Estimates for ideal, clean interfaces

We ran ML-estimated r2SCAN+rVV10 on Li (110) on a Mo2N (101) substrate (remark: this method has passed no lab check, and failed one on pairs that react) and found that its work of separation is 2.51 J/m².
We ran ML-estimated r2SCAN+rVV10 on tetragonal CsAgO (110) with a monoclinic Pt6Si5 (001) overlayer (remark: this method failed a lab check: work of separation) and found that its work of separation is 0.77 J/m².
We ran ML-estimated r2SCAN+rVV10 on cubic CsPbCl3 (100) with a rhombohedral perovskite LaCuO3 (01-12) overlayer (remark: this method failed a lab check: work of separation) and found that its work of separation is 1.07 J/m².
When Fm-3m YH2(110) on Fd-3m LiZn(111) is calculated with ML-estimated r2SCAN+rVV10, the work of separation is 1.37 J/m².
When monoclinic CuAl (001) with a hexagonal LaGa2 (10-12) overlayer is calculated with ML-estimated r2SCAN+rVV10, the work of separation is 2.36 J/m².
When Pm-3m TmIn3(100) on P63/mmc Cr2AlC(0001) is calculated with ML-estimated r2SCAN+rVV10, the work of separation is 3.47 J/m².
We ran ML-estimated r2SCAN+rVV10 on trigonal Sc2C (01-11) with a face-centered cubic Pt (110) overlayer and found that its work of separation is 4.36 J/m².
When cubic AuZn (111) with a cubic Nb3Sn (111) overlayer is calculated with ML-estimated r2SCAN+rVV10, the work of separation is 3.64 J/m².
When trigonal SrGeTeO6 (11-20) with an orthorhombic YAlO3 (110) overlayer is calculated with ML-estimated r2SCAN+rVV10, the work of separation is 2.67 J/m².
When tetragonal CoSn2 (110) with a TaN (10-10) [P-62m] overlayer is calculated with ML-estimated r2SCAN+rVV10, the work of separation is 2.49 J/m².
We ran ML-estimated r2SCAN+rVV10 on hexagonal K3Sb (10-10) with a rhombohedral GeTe (11-20) overlayer and found that its work of separation is 0.56 J/m².
When tetragonal MgF2 (110) with a tetragonal Dy2O2Te (101) overlayer is calculated with ML-estimated r2SCAN+rVV10, the work of separation is 0.93 J/m².